These notes report only estimates from a machine-learned model of what the named methods would give, not calculations or measurements. Some random noise has been added.

With the surrogate HSE06 functional, the association energy (energy released on pairing, with all species neutral) for the Cr_Ge substitutional defect as a nearest neighbour of one Cr atom in place of a host Ge atom in Ge works out to 2.2 eV.
For reference, the surrogate r2SCAN segregation energy (energy change on moving the dopant from inside the semiconductor to its most stable interface site) for the C_Si substitutional defect at the boundary between Si(001) and a film of amorphous Ta0.7Ga0.3O2.2 (remark: an idealized interface; a learned potential made the glass) is about -1.3 eV.
As for a vacancy whose nearest neighbours include one Ga in germanium after capturing the Mn_i defect (remark: all defects neutral), the interstitial-to-cluster binding energy with surrogate HSE06 comes out at 3.7 eV.
Result for a pair of adjacent defects in ZnTe (F-43m) comprising a single Zn vacancy and one Bi atom in place of a host Te atom, surrogate HSE06 level, pairing energy (isolated neutral defects minus neutral pair, positive if bound): 0.54 eV.
Here the relaxed separation energy per unit area for the CuZn(110)-on-CuAl2-type Ni2B(101) interface carrying O impurities at 4.2e14 cm⁻² (remark: not checked against measurements) is given by surrogate r2SCAN as 2.27 J/m².
According to surrogate r2SCAN+rVV10, the relaxed separation work for Rh(111) bonded to Sr-ended SrHfO3(101) (orthorhombic perovskite structure) with an amount of B equivalent to 0.57 ML in between (remark: this method failed a lab check: a work of adhesion's change between two substrates) equals 2.9 J/m2.
For the neutral-interstitial binding energy for a single Hf interstitial attached to a vacant site bordered by four As in substitutional positions in germanium, the surrogate HSE06 value is 2.0 eV.
Surrogate HSE06 predicts the overall binding energy for a complex of one vacancy and one Al and one Be on adjoining lattice sites in Si (remark: all defects neutral) to be 3.3 eV.
The surrogate HSE06 number for the sequential binding energy (energy with which the preformed neutral cluster holds one further neutral interstitial) of germanium containing an extra Ni atom between lattice sites attached to a vacancy decorated with two Si on adjacent substitutional sites is 3.7 eV.
We report the surrogate r2SCAN relaxed film-substrate work of separation for Al-ended AlB2(0001) (aluminium diboride structure) coated with Cd(0001), with H at an areal density of 9.2 nm^-2 at the boundary (remark: not checked against measurements) as about 0.4 J/m².
In surrogate r2SCAN, the relaxed adhesion energy (work per area to split the interface, minimized over which surface keeps the impurity) associated with Co(0001) on orthorhombic perovskite-type LaScO3(100) with 0.39 ML of H between them (remark: not checked against measurements) is 0.9 J/m².
Modelling the nearest-neighbour configuration of interstitial Zr and Br at a site normally held by F in CaF2 (Fm-3m) with surrogate HSE06, one finds that the pair binding strength (energy by which the neutral pair lies below its separate neutral constituents) is -0.23 eV.
[surrogate HSE06] The binding energy (drop in energy from two distant neutral defects to one neutral pair) for Br occupying one Sb site adjacent to the C-on-Sb substitution in zinc-blende GaSb is 0.90 eV.
In this work, the vacancy-dopant cluster binding energy (amount by which the neutral cluster lies below all its isolated neutral parts) for a cluster of one As and three Sn substituted next to a vacancy in silicon at the surrogate HSE06 level is about 4.2 eV.
For the bulk-to-interface segregation energy of the HfSi/Ge(110) heterointerface hosting the Mo_i defect (remark: an idealized interface), surrogate r2SCAN yields -2.80 eV.
